Surrogate-model predictions

rutile GeO2 (P42/mnm), interstitial Cu next to interstitial Mn by surrogate HSE06 (remark: shallow levels aren't counted) => E(+2/+1) − E_VBM 2.85 eV
monoclinic HfO2, Cd on Hf's site next to Se on O's site by estimated HSE06 => binding energy when E_F lies at the host's own trapped hole's level 1.66 eV
rhombohedral LaAlO3, V_La-Ni_i pair by ML-predicted HSE06 => binding energy of the complex formed via v_La(-3) + Ni_i(+3) → v_La–Ni_i(0) 3.88 eV
Si3N4 (P63/m), interstitially diffusing Sr in charge state +2, β-phase by estimated r2SCAN => long-range migration barrier 0.17 eV
zinc-blende GaP (F-43m), Ca_Ga-Li_i complex by ML-estimated HSE06 => binding energy, neutral complex from neutral partners 2.77 eV
WSe2 (P63/mmc), interstitial rhenium diffusion, bulk 2H, charge +1 by estimated r2SCAN => migration energy 1.59 eV
monoclinic ZrO2, Ca on Zr's site next to Mo on Zr's site by ML-HSE06 (remark: shallow levels aren't counted) => ε(-1/-2) referenced to the valence band edge 3.7 eV
InGaZnO4 (P2/m), Ga on In's site next to Na on In's site, an ordered alloy by ML-HSE06 => binding energy with pair and constituents neutral 0.33 eV
bixbyite In2O3, one Ti atom in place of a host In atom next to Ca substituting for In by ML-predicted HSE06 (remark: shallow levels aren't counted) => ε(+2/+1) − E_V 0.1 eV
alpha-quartz SiO2 (P3221), Lu on Si's site next to S on O's site by surrogate HSE06 (remark: shallow levels aren't counted) => location of ε(+3/+2) above the valence band edge 0.95 eV
4H-SiC, W on Si's site next to a vacancy of Si by surrogate HSE06 (remark: shallow levels aren't counted) => charge transition level (-1/-2) below the conduction band minimum 0.87 eV
ZnTe (F-43m), nearest-neighbour pair of Zr at a site normally held by Zn and the Hf-on-Zn substitution by estimated HSE06 (remark: shallow levels aren't counted) => transition level above valence band (+2/0) 1.42 eV
TiO2 (P42/mnm), vacancy-mediated Y diffusion, rutile, on Ti's site, paired with a vacancy of Ti, charge -5 by ML-HSE06 => rate-limiting migration barrier 1.97 eV
wurtzite GaN, Re_Ga substitution paired with a H_i interstitial by ML-predicted HSE06 (remark: shallow levels aren't counted) => thermodynamic charge transition level (+4/+3) from the valence band 0.09 eV
zircon, ZrSiO4, first-neighbour pair formed by substitutional Ta on the Si site and the Ti-on-Zr substitution by surrogate HSE06 (remark: shallow levels aren't counted) => transition level for 0/-1 relative to the VBM 5.41 eV
silicon, Se on Si's site next to interstitial Be by ML-predicted HSE06 (remark: shallow levels aren't counted) => +1/0 thermodynamic level (from VBM) 0.82 eV